Predictions of a model fitted to DFT for possibly hypothetical materials:

Calculations on the ReB₂/Ge(001) interface with ML-r2SCAN with HSE06 band edges (remark: this method failed a lab check) yield an Ec − EF at the interface of 0.56 eV. With ML-r2SCAN with hybrid band edges, we obtain for amorphous Hf0.8Si0.2O2 on InGaAs2 (remark: a learned potential made the glass; this method failed a lab check) an electron tunneling barrier of 3.19 eV. Calculations on the GaPSb (Sb fraction 0.8125)/HgZnSe (Hg fraction 0.3125) heterojunction, pseudomorphic on In₀.₆₂₅Ga₀.₃₇₅P(001) with ML-HSE06 with spin–orbit coupling (remark: this method failed a lab check) yield a conduction band offset ΔEc (positive if lower in GaP₀.₁₈₇₅Sb₀.₈₁₂₅) of -0.73 eV. With ML-RPBE, we obtain for a (001) slab of Mo₂YSi₂C (P4/mmm) a RPBE ΔE_ads(*H) of -0.31 eV. With ML-r²SCAN, we obtain for the (221) surface of Co3Au5 (Cmmm) an adsorption energy E_ads of H at the r2SCAN level of -0.25 eV. Calculations on the Se_Y + Y_Se antisite pair in YLaO₂Se (P2₁/m) (charge: 0) with ML-r²SCAN yield a defect formation energy E_form of a closely spaced antisite pair of 8.59 eV. Calculations on melt-quenched amorphous Al₀.₆₆Ta₀.₁₇Si₀.₁₇O₁.₇₅₅ with ML-r2SCAN+rVV10 (remark: a learned potential made the glass) yield a formation energy relative to the pure elements of -3.12 eV/atom. Calculations on Zn₄ZrY (P6/mmm) with ML-r²SCAN yield a predicted band gap Eg of 0.00 eV. Calculations on the YRh₅/ZnTe(001) interface with ML-r2SCAN with HSE06 band edges (remark: this method failed a lab check) yield an Ec − EF at the interface of 1.07 eV. Calculations on TaTiCsO₅ (R3m) with ML-r²SCAN yield a bulk elastic modulus of 107 GPa. With ML-r²SCAN, we obtain for the (010) surface of Eu2Ga5Co (Pm) a work function of 3.67 eV. Calculations on a neutral missing Ge atom in YGeFe₄ (F4̄3m) (Ge-rich) with ML-r²SCAN yield a formation enthalpy of 2.05 eV. With ML-r²SCAN, we obtain for BaSe₂O₅ (P2₁/c) a mh* of 6.5 m_0. Calculations on Ra₂GeTiO₆ (P2₁/c) with ML-r2SCAN, averaged at 300 K, over all directions yield a ⟨mh*⟩ of 2.54 m_0. With ML-RPBE, we obtain for a (011) slab of Mg₃La₃Ca₂ (Immm) a RPBE ΔE_ads(*H) of -0.69 eV. With ML-r2SCAN and r2SCAN+rVV10, we obtain for TaSr₃P₃O (Pnma) an εs of 11.3. Calculations on SrO-SiO₂-B₂O₃-Y₂O₃ glass (40 mol% SiO₂, 5.6 mol% B₂O₃ and 5.6 mol% Y₂O₃, balance SrO) with ML-r2SCAN+rVV10 (remark: a learned potential made the glass) yield an elastic modulus of 63 GPa. Calculations on a dilute Co solute in Cu (Fm-3m) with ML-r²SCAN yield a dissolution energy from the elemental solute of 0.53 eV. With ML-r2SCAN+U, we obtain for VLi₅Si₂O₈ (C2) a bulk elastic modulus of 94 GPa. With ML-r2SCAN+rVV10, we obtain for AlB₂(0001) (P6/mmm) covered by In(101) (I4/mmm), fit 2 (remark: this method failed a lab check) a work of separation of 1.58 J/m². With ML-r2SCAN+rVV10 with HSE06 band edges, we obtain for MgO(100) (Fm3̄m) on a LiH(100) (Fm3̄m) substrate, fit 2 a valence band offset ΔEv (positive if lower in LiH) of -1.53 eV. With ML-r²SCAN, we obtain for RhBa₂Cl₇ (C2/c) a mh* of 10.0 m_0. Calculations on La2SiO4(CN2) (P-1) with ML-r²SCAN yield an εs of 14.1. With ML-r²SCAN, we obtain for FeCrZnGe (Cm) a shear modulus of elasticity of 52 GPa. Calculations on Sc₂Zr₂Si₁₀GeP (P4̄m2) with ML-GGA-PBEsol yield a bulk elastic modulus of 117 GPa. Calculations on a (213̄1) slab of Fe₃Ho₂Si (R3̄m) with ML-r²SCAN yield a work function of 3.17 eV. Calculations on a (0001) slab of AuBa₆As (P3̄1c) with ML-r²SCAN yield a surface energy per unit area of 0.30 J/m². Calculations on HfMgSc₂ (Pmm2) with ML-r2SCAN+rVV10 yield a predicted band gap Eg of 0.00 eV. With an ML model of the study of adsorption in HSE06 (starting from r2SCAN's structures), we obtain for a (010) slab of Fe₂AsSe₃ (Pm) an adsorption energy E_ads of NH₃ calculated with the HSE06 hybrid functional of -1.12 eV. Calculations on monolayer antimonene on Ru(10-11) with ML-r2SCAN+rVV10 yield an unrelaxed separation energy per unit area of 2.75 J/m². With ML-r²SCAN, we obtain for the (3-2-12) surface of AlYO3 (R-3) (from the bulk band edges) an ionization potential (IP) of 6.32 eV. Calculations on ML PdSe₂ on a MoSi₂(110) electrode with ML-r2SCAN+rVV10 with HSE06 band edges (remark: this method failed a lab check) yield an Ec − EF at the interface of 0.82 eV.